Estimates for ideal, clean interfaces

Li(110) coating on Ga-ended Ti2GaC(0001)
functional: ML-r²SCAN+rVV10
remark: this method has passed no lab check, and failed one on pairs that react
work of separation: 2 J/m²

Co2Si(100)/ZnF2(100)
functional: ML-r²SCAN+rVV10
remark: this method failed a lab check: work of separation
work of separation: 1.2 J/m²

Al(111)/Ca3SnO(110)
functional: ML-r²SCAN+rVV10
remark: this method failed a lab check: work of separation
work of separation: 1.1 J/m²

HfB2(10-11)/As2SO6(001)
functional: ML-r²SCAN+rVV10
remark: this method failed a lab check: work of separation
work of separation: 0.9 J/m²

P63/mmc K3Bi(0001) on Pnma SnSe(100)
functional: ML-r²SCAN+rVV10
work of separation: 0.4 J/m²

SrCaSi(001)/SrO(100)
functional: ML-r²SCAN+rVV10
work of separation: 0.6 J/m²

Ag(111) coating on Mo-ended SrMoO3(001)
functional: ML-r²SCAN+rVV10
remark: this method has passed no lab check, and failed one on pairs that react
work of separation: 1.3 J/m²

P4/mmm NbRu(101) on Pm-3m ScAl3(100)
functional: ML-r²SCAN+rVV10
work of separation: 3.8 J/m²

MoN(10-10)/YAg(100)
functional: ML-r²SCAN+rVV10
work of separation: 3.5 J/m²

HfC(100)/Cu3PSe4(110)
functional: ML-r²SCAN+rVV10
remark: this method failed a lab check: work of separation
work of separation: 1.2 J/m²

Nb(110) coating on PbF2(111)
functional: ML-r²SCAN+rVV10
remark: this method failed a lab check: a work of adhesion's change between two substrates
work of separation: 1.5 J/m²

Nb3Ge(111)/Mo3Ga(111)
functional: ML-r²SCAN+rVV10
work of separation: 5.2 J/m²

IrGe4(0001)/rhombohedral MoS2(0001)
functional: ML-r²SCAN+rVV10
remark: this method failed a lab check: work of separation
work of separation: 0.6 J/m²

LaNi2(111)/BaPd(010)
functional: ML-r²SCAN+rVV10
work of separation: 1.2 J/m²

Nb(110) coating on PtSi(111)
functional: ML-r²SCAN+rVV10
remark: this method has passed no lab check, and failed one on pairs that react
work of separation: 3.9 J/m²

Ti2C(111)/RuAl(100)
functional: ML-r²SCAN+rVV10
work of separation: 6.1 J/m²

RuB2(100)/Ta2Si(101)
functional: ML-r²SCAN+rVV10
work of separation: 4.2 J/m²

RuB2(100)/Te4O9(0001)
functional: ML-r²SCAN+rVV10
remark: this method failed a lab check: work of separation
work of separation: 1.6 J/m²

Cu2SnTe3(101)/Mo(111)
functional: ML-r²SCAN+rVV10
work of separation: 2.9 J/m²

BaF2(110)/GdGaO3(001)
functional: ML-r²SCAN+rVV10
work of separation: 1.1 J/m²

SrPd2(111)/Ca(100)
functional: ML-r²SCAN+rVV10
work of separation: 1.7 J/m²

CoB(001)/hexagonal Co(10-10)
functional: ML-r²SCAN+rVV10
work of separation: 4 J/m²

hexagonal Co(0001)/CuAu3(100)
functional: ML-r²SCAN+rVV10
work of separation: 3.4 J/m²

Cmcm VB(010) on Fd-3m MgSc2S4(100)
functional: ML-r²SCAN+rVV10
remark: this method failed a lab check: work of separation
work of separation: 1.8 J/m²

GdSb(100)/RuO2(100)
functional: ML-r²SCAN+rVV10
work of separation: 2.9 J/m²

Fm-3m Co2FeAl(110) on I4/mmm VNi3(101)
functional: ML-r²SCAN+rVV10
work of separation: 4.9 J/m²

Ta5Si3(110)/Pd2Si(11-21)
functional: ML-r²SCAN+rVV10
work of separation: 3.9 J/m²

Zn(10-10)/Ge(111)
functional: ML-r²SCAN+rVV10
remark: this method failed a lab check: work of separation
work of separation: 1.5 J/m²

TaS2(0001)/Co2Si(001)
functional: ML-r²SCAN+rVV10
work of separation: 1.5 J/m²

I4/mmm Pa(101) on P63/mmc ZrNi3(0001)
functional: ML-r²SCAN+rVV10
work of separation: 4.3 J/m²

ZrIr3(100)/YSi(001)
functional: ML-r²SCAN+rVV10
work of separation: 4.6 J/m²

ScAl3(100)/Li(111)
functional: ML-r²SCAN+rVV10
work of separation: 2 J/m²